To the reader: each result here is what a machine-learned model estimates the named functional would give, not a calculation or measurement. Some random noise has been added.

System: a complex of the Zr_i defect and one Cu atom in place of a host Ge atom at nearest-neighbour separation in quartz-type GeO2; functional: estimated HSE06; binding energy (cost of moving the two defects far apart, all species neutral): 6.2 eV.
The short answer is that the estimated HSE06 binding energy of the added interstitial for interstitial C bound to a cluster of two Ga substituted next to a vacancy in Ge (remark: all defects neutral) is about 4.92 eV.
Entry for the nearest-neighbour pair of one La atom in place of a host Sn atom and Zr at an interstitial site in SnO: estimated HSE06 association energy (energy released on pairing, with all species neutral) = about 0.5 eV.
Note on the Zn interstitial at the boundary between SiGe3(001) and a film of amorphous Y0.9Hf0.1O1.55 (remark: an idealized interface; a learned potential made the glass): interface segregation energy (lowest-energy interface site minus semiconductor bulk site) with estimated r2SCAN is about -1.59 eV.
Turning to the Sc interstitial at the interface between WGe2 (MoSi2 type) and Ge(111) (remark: an idealized interface), the estimated r2SCAN segregation energy amounts to -1.8 eV.
What does estimated r2SCAN give for the best-site segregation energy (interface minus semiconductor interior) of the Pt_i defect at the Sr5Ge3/SiGe(001) interface (remark: an idealized interface)? -2.3 eV.
